ML-DFT (r2SCAN) predicts that orthorhombic Ta3Pd5 in Pbam has an interband ε2 (2 eV) of 22.4. ML-DFT (r2SCAN) predicts that Ti5Al4Ga in P4/mmm has an interband ε2 (2 eV) of 16.8. ML-DFT (r2SCAN) predicts that monoclinic Mg2Al14Cu6Pt in P2/m has an interband ε2 (2 eV) of 26.1. ML-DFT (r2SCAN) predicts that In16Si2Ge3Pt3 in I-4m2 has an interband ε2 (2 eV) of 30.0. ML-DFT (r2SCAN) predicts that tetragonal Ba2PdO2F2 in I4/mmm has an interband ε2 (2 eV) of 0.499. ML-DFT (r2SCAN) gives tetragonal La2Pt3Al4Sn in P-4m2 an interband ε2 (2 eV) of 16.7. ML-DFT (r2SCAN) predicts that tetragonal Mg3ZrAu4 in I4/mmm has an interband ε2 (2 eV) of 15.4. ML-DFT (r2SCAN) predicts that rhombohedral Mn3NiSi4 in R3 has an interband ε2 (2 eV) of 18.7. ML-DFT (r2SCAN) predicts that orthorhombic Nb12GaCo3 in Pmmm has an interband ε2 (2 eV) of 35.5. ML-DFT (r2SCAN) predicts that CrAg2Au8 in P-1 has an interband ε2 (2 eV) of 9.9. ML-DFT (r2SCAN) gives tetragonal Mn7CuSb2As2 in I4/mmm an interband ε2 (2 eV) of 16.9. ML-DFT (r2SCAN) gives monoclinic Y12Al15Ga2Cu11Pd14 in C2/m an interband ε2 (2 eV) of 13.0. ML-DFT (r2SCAN) predicts that rhombohedral Co9Ir4Rh3Au in R-3m has an interband ε2 (2 eV) of 29.8. ML-DFT (r2SCAN) predicts that monoclinic Ca3NiFe2Al6 in C2/c has an interband ε2 (2 eV) of 17.5. ML-DFT (r2SCAN) predicts that orthorhombic LaCoNi4 in Cmmm has an interband ε2 (2 eV) of 24.5. ML-DFT (r2SCAN) predicts that monoclinic Ca2YAu6 in C2/m has an interband ε2 (2 eV) of 13.1. ML-DFT (r2SCAN) predicts that monoclinic Sr3Ni2Sb4 in C2/m has an interband ε2 (2 eV) of 12.9. ML-DFT (r2SCAN) predicts that orthorhombic Ta4In4Ga4CuPd2Rh in Amm2 has an interband ε2 (2 eV) of 23.7. ML-r²SCAN+rVV10 gives monoclinic SrSiAsSe6 in P2_1/m an interband ε2 (2 eV) of 3.38. ML-DFT (r2SCAN) predicts that NiPd3Cu4 in Im-3m has an interband ε2 (2 eV) of 18.1. ML-DFT (r2SCAN) gives monoclinic Ag2ZnAl2 in C2/c an interband ε2 (2 eV) of 32.0. ML-DFT (r2SCAN) gives hexagonal CaS2Ag in P6_3/mmc an interband ε2 (2 eV) of 1.15. ML-DFT (r2SCAN) predicts that Zr2V2BIr2Pt2 in R3 has an interband ε2 (2 eV) of 24.5. ML-DFT (r2SCAN) gives hexagonal SmIr2 in P6_3/mmc an interband ε2 (2 eV) of 34.3.